Estimated by a model fitted to DFT

Task: estimate the ML-estimated HSE06 result for a single Sn atom replacing Hf next to substitutional N on the O site in polar orthorhombic HfO2 (remark: shallow levels aren't counted).
Answer: position of the +5/+3 level above the VBM 1.04 eV

Task: estimate the ML-predicted HSE06 result for La at a site normally held by Zr and a single Ba atom replacing Zr side by side in monoclinic ZrO2.
Answer: pair binding energy at total charge +1 0.44 eV

Task: estimate the estimated HSE06 result for a nearest-neighbor pair of P at a Sc site and C in place of one Sc atom in cubic Sc2O3 [Ia-3] (remark: shallow levels aren't counted).
Answer: transition level above valence band (-3/-5) 5.39 eV

Task: estimate the surrogate HSE06 result for K on Ga's site next to interstitial Li in zinc-blende GaP.
Answer: binding energy (positive if they attract) (K_Ga(0) + Li_i(+1) → K_Ga–Li_i(+1)) 0.47 eV